| formula | functional | remark | Ec − EF at the interface [eV] |
|---|---|---|---|
| cubic RuS₂(100) covered by orthorhombic Ni₂Ge(001) | ML-r2SCAN+rVV10 with HSE06 band edges | this method failed a lab check | 0.24 |
| tetragonal CuGaSe₂(110) covered by cubic RuAl(100) | ML-r2SCAN+rVV10 with HSE06 band edges | this method failed a lab check | 0.47 |
| hexagonal MoSe₂(0001) covered by trigonal Sc₂C(0001) | ML-r2SCAN+rVV10 with HSE06 band edges | this method failed a lab check | 0.55 |
| I4/mmm ZrH2(101) on I-4 BAsO4(100) | ML-r2SCAN+rVV10 with HSE06 band edges | this method failed a lab check | 1.76 |
| monoclinic SrBi₂O₄(100) covered by TaN(10-10) (P-6m2) | ML-r2SCAN+rVV10 with HSE06 band edges | this method failed a lab check | 1.70 |
| P6322 Ni3N(11-21) on P2/c Lu2WO6(100) | ML-r2SCAN+rVV10 with HSE06 band edges | this method failed a lab check | 0.92 |
| hexagonal InN(0001)A covered by hexagonal C(0001) | ML-r2SCAN+rVV10 with HSE06 band edges | this method failed a lab check | -0.71 |
| tetragonal SrTiN₂(001) covered by L21 Co₂FeAl(110) | ML-r2SCAN+rVV10 with HSE06 band edges | this method failed a lab check | 0.79 |
| trigonal BaSb₂O₆(10-11) covered by hexagonal Ti(10-11) | ML-r2SCAN+rVV10 with HSE06 band edges | this method failed a lab check | 0.35 |
| tetragonal CuAlS₂(101) covered by rock-salt PaN(110) | ML-r2SCAN+rVV10 with HSE06 band edges | this method failed a lab check | 1.21 |
| Pm-3m YMg(110) on P-4m2 AlInAs2(100) [zincblende (110)] | ML-r2SCAN+rVV10 with HSE06 band edges | this method failed a lab check | 0.38 |
| P21/c MoO2(010) on P42/mnm TiO2(101) | ML-r2SCAN+rVV10 with HSE06 band edges | this method failed a lab check | 0.90 |
| orthorhombic V₂MoO₈(010) covered by tetragonal Ta₂Si(112) | ML-r2SCAN+rVV10 with HSE06 band edges | this method failed a lab check | -0.17 |
| P4/mmm SrNb4O6(001) on P42/m La2Pd2O5(110) | ML-r2SCAN+rVV10 with HSE06 band edges | this method failed a lab check | 0.64 |
| rhombohedral Sb₂Te₃(0001) covered by cubic Nb₃Sn(100) | ML-r2SCAN+rVV10 with HSE06 band edges | this method failed a lab check | 0.04 |
| HfO₂(010) (Pbca) covered by D03 Fe₃Si(111) | ML-r2SCAN+rVV10 with HSE06 band edges | this method failed a lab check | 1.64 |